Estimates for ideal, clean interfaces

TiSi₂ (001) [Fddd] on top of Ta₂GaC (0001) was studied in surrogate r²SCAN+rVV10, where its work of separation W_sep equals 4.73 J/m2. Within surrogate r²SCAN+rVV10, Pr (0001) on top of CaSc₂O₄ (100) (remark: this method failed a lab check: work of separation) is found to have a work of separation W_sep of 1.32 J/m2. Within surrogate r²SCAN+rVV10, HfRu (100) on top of LaRh (010) is found to have a work of separation W_sep of 2.93 J/m2. Zn (0001) on top of TmOI (001) was studied in surrogate r²SCAN+rVV10 (remark: this method failed a lab check: work of separation), where its work of separation W_sep equals 0.35 J/m2. TaSi₂ (10-10) on top of Ca₃SiO (100) was studied in surrogate r²SCAN+rVV10 (remark: this method failed a lab check: work of separation), where its work of separation W_sep equals 2.3 J/m2. Rh (001) in contact with NaF (110) was studied in surrogate r²SCAN+rVV10 (remark: this method failed a lab check: a work of adhesion's change between two substrates), where its work of separation W_sep equals 0.74 J/m2. Within surrogate r²SCAN+rVV10, V₂MoO₈ (010) on top of RuIn₃ (101) is found to have a work of separation W_sep of 1.64 J/m2. Within surrogate r²SCAN+rVV10, PbTe (110) on top of AgInSe₂ (101) is found to have a work of separation W_sep of 0.54 J/m2. Pt (111) in contact with N-ended Ta₂N (11−21) was studied in surrogate r²SCAN+rVV10 (remark: this method has passed no lab check, and failed one on pairs that react), where its work of separation W_sep equals 3.11 J/m2. Within surrogate r²SCAN+rVV10, Ti₂GaN (0001) on top of Ti₅Al₂C₃ (0001) is found to have a work of separation W_sep of 4.88 J/m2. Within surrogate r²SCAN+rVV10, Li₃NbO₄ (100) on top of AuI (001) is found to have a work of separation W_sep of 0.27 J/m2. Within surrogate r²SCAN+rVV10, MgRh₂O₄ (100) on top of RuSe₂ (100) is found to have a work of separation W_sep of 1.91 J/m2. Within surrogate r²SCAN+rVV10, RuAl (110) on top of BAs (110) (remark: this method failed a lab check: work of separation) is found to have a work of separation W_sep of 2.87 J/m2. Ru₂Si (010) on top of Ca₂Nb₂O₇ (110) was studied in surrogate r²SCAN+rVV10 (remark: this method failed a lab check: work of separation), where its work of separation W_sep equals 1.01 J/m2. Within surrogate r²SCAN+rVV10, Ti₅Se₄ (110) on top of Si (100) (remark: this method failed a lab check: work of separation) is found to have a work of separation W_sep of 1.21 J/m2. P63/mmc Ti3Al(0001) on Pbcn V2C(010) was studied in surrogate r²SCAN+rVV10, where its work of separation W_sep equals 4.74 J/m2. Pd₇Se₂ (001) on top of Ba₃GeO (010) was studied in surrogate r²SCAN+rVV10 (remark: this method failed a lab check: work of separation), where its work of separation W_sep equals 1.81 J/m2. Within surrogate r²SCAN+rVV10, IrGe (001) on top of PdTe (10-10) is found to have a work of separation W_sep of 2.1 J/m2. Ba₃SnO (111) on top of TaRu (101) was studied in surrogate r²SCAN+rVV10, where its work of separation W_sep equals 2.19 J/m2. ZrTe₂ (0001) on top of TaN (10-10) [P-6m2] was studied in surrogate r²SCAN+rVV10, where its work of separation W_sep equals 0.41 J/m2. Fm-3m Cu(110) on Pm-3m Ba3SnO(110) was studied in surrogate r²SCAN+rVV10, where its work of separation W_sep equals 1.3 J/m2. Within surrogate r²SCAN+rVV10, Nb₂GaC (10-10) on top of ScVO₄ (100) (remark: this method failed a lab check: work of separation) is found to have a work of separation W_sep of 0.8 J/m2. PtCoO₂ (01-12) on top of Ir₃Ge₇ (110) was studied in surrogate r²SCAN+rVV10, where its work of separation W_sep equals 1.95 J/m2. Within surrogate r²SCAN+rVV10, rhombohedral MoS₂ (0001) on top of Sb₂Te₃ (0001) is found to have a work of separation W_sep of 0.27 J/m2. Within surrogate r²SCAN+rVV10, Pnma Ni2Si(101) on Pnma NiGe(001) is found to have a work of separation W_sep of 2.9 J/m2. Within surrogate r²SCAN+rVV10, Mo₃Ge (100) on top of Al (111) is found to have a work of separation W_sep of 3.77 J/m2. Within surrogate r²SCAN+rVV10, Pna21 CdP2(100) on C2/c BiO2(100) is found to have a work of separation W_sep of 1.81 J/m2. MgSe (100) on top of CdCN₂ (01-12) was studied in surrogate r²SCAN+rVV10, where its work of separation W_sep equals 0.47 J/m2. Within surrogate r²SCAN+rVV10, LaOBr (001) on top of PbTe (100) is found to have a work of separation W_sep of 0.23 J/m2. Within surrogate r²SCAN+rVV10, Pnma Pt3Ge2(101) on Pnma Co2Si(100) is found to have a work of separation W_sep of 3.78 J/m2. TaC (100) on top of AgI (110) was studied in surrogate r²SCAN+rVV10 (remark: this method failed a lab check: work of separation), where its work of separation W_sep equals 0.75 J/m2. Within surrogate r²SCAN+rVV10, α-W (100) on top of CsBr (110) (remark: this method failed a lab check: work of separation) is found to have a work of separation W_sep of 0.58 J/m2.